Machine-learning estimates, not calculations

ML-HSE06 run on monoclinic HfO2, substitutional B on the Hf site with one Mn atom in an interstitial position as its nearest neighbour finished: binding energy (positive if they attract) (Fermi level at mid-gap) = 2.33 eV